ML estimates for possibly hypothetical materials:

When Sr$_2$Si (Pnma) (evaluated at temperature T = 300 K) is calculated with ML-DFT-r2SCAN, the phonon thermal conductivity parallel to c is 1.45 W/m·K.

When Bi$_3$AlO$_6$ (P$\bar{6}$m2) (evaluated at temperature T = 300 K) is calculated with ML-DFT-r2SCAN, the phonon thermal conductivity parallel to c is 1.92 W/m·K.

We ran ML-r2SCAN+U on Ca$_2$PdTiO$_6$ (P2$_1$/c) (evaluated at temperature T = 300 K) and found that its phonon thermal conductivity parallel to c is 6.6 W/m·K.

When Ca$_4$SnP$_4$ (P4$_2$/nmc) (evaluated at temperature T = 300 K) is calculated with ML-DFT-r2SCAN, the phonon thermal conductivity parallel to c is 2.61 W/m·K.

When Li$_4$YSc$_3$O$_8$ (P2$_1$/c) (evaluated at temperature T = 300 K) is calculated with ML-DFT-r2SCAN, the phonon thermal conductivity parallel to c is 3.12 W/m·K.

We ran ML-DFT-r2SCAN on CsCuU$_2$V$_2$O$_{12}$ (Pc) (evaluated at temperature T = 300 K) and found that its phonon thermal conductivity parallel to c is 0.85 W/m·K.

We ran ML-r2SCAN+rVV10 on RhOBr (Pmmn) (evaluated at temperature T = 300 K) and found that its phonon thermal conductivity parallel to c is 2.00 W/m·K.

When Ca2SnSe3 (P-3m1) (at 300 K) is calculated with ML-r2SCAN+rVV10, the phonon thermal conductivity parallel to c is 1.70 W/m·K.